Rough figures, taken from calculations and perturbed at random.

With exchange and correlation described by approximate HSE06, the trap depth Ec − Et (0/-) for Al on C's site in C (Fd-3m) is about 4.44 eV.
Property: trap depth Ec − Et (3+/2+); system: Mo at the In position adjacent to H in an interstitial position (Mo(In)–H(i)) in c-In2O3; approximate HSE06 value: about 0.6 eV.
The trap depth Ec − Et (-/3-) that approximate HSE06 assigns to the Zn vacancy adjacent to H in an interstitial position (V(Zn)–H(i)) in ZnTe (remark: v_Zn–H_i(-3) is lower with its parts further apart) is about -0.04 eV.
Applied to Ta on Hf's site next to interstitial H in HfO2 (Pca21) (remark: some electrons of Ta_Hf–H_i(-5) may be the host's own; some electrons of Ta_Hf–H_i(-6) may be the host's own; Ta_Hf–H_i(-6) may not be converged), approximate HSE06 gives the trap depth Ec − Et (5-/6-) as 0.70 eV.
For the trap depth Ec − Et (2+/+) of La on Hf's site next to interstitial Cu in monoclinic HfO2 (P21/c), approximate HSE06 yields about 5.08 eV.
When Mg on Si's site next to O on C's site in 4H-SiC (P63mc) (remark: at or just beyond a band edge in HSE06) is treated with approximate HSE06, the trap depth Ec − Et (2+/+) is about 3.36 eV.
Modelling La on Zr's site next to Si on Zr's site in monoclinic ZrO2 (P21/c) (remark: the host may rearrange around La_Zr–Si_Zr(+1); the host may rearrange around La_Zr–Si_Zr(+2)) with approximate HSE06, one finds that the trap depth Ec − Et (2+/+) is about 4.74 eV.
Entry for Lu at the Hf position adjacent to the O vacancy (LuHf–VO) in m-HfO2: approximate HSE06 trap depth Ec − Et (-/2-) = 0.47 eV.
We report the approximate HSE06 trap depth Ec − Et (2+/+) for Hf at the Si position adjacent to S at the O position (HfSi–SO) in α-quartz SiO2 (remark: the host may rearrange around Hf_Si–S_O(+2)) as 6.69 eV.
For the trap depth Ec − Et (2+/+) of La at the Hf position adjacent to N at the O position (LaHf–NO) in ferroelectric orthorhombic HfO2, approximate HSE06 yields about 4.05 eV.
Checked the approximate HSE06 trap depth Ec − Et (-/2-) for substitutional Au adjacent to substitutional N (AuSi–NSi) in Si (remark: at or just beyond a band edge in HSE06) and got about -0.41 eV.
What does approximate HSE06 give for the trap depth Ec − Et (2+/+) of O vacancy in HfO2 (Pca21)? 2.37 eV.
With exchange and correlation described by approximate HSE06, the trap depth Ec − Et (0/-) for Ga on Al's site next to Zn on Al's site in alpha-Al2O3 (R-3c) is about 7.13 eV.
Property: trap depth Ec − Et (-/2-); system: F at the O position adjacent to F at the O position (FO–FO) in cubic Sc2O3 (#206); approximate HSE06 value: 0.03 eV.
With the approximate HSE06 functional, the trap depth Ec − Et (0/2-) for C at the O position adjacent to the O vacancy (CO–VO) in ferroelectric orthorhombic HfO2 works out to about 1.78 eV.
When F at the N position adjacent to Sn at the Ga position (FN–SnGa) in GaN is treated with approximate HSE06, the trap depth Ec − Et (3+/+) is about 1.8 eV.
